* LuHfN2 in Fd-3m, #227: ML-r²SCAN reflectivity (633 nm) 88.6 %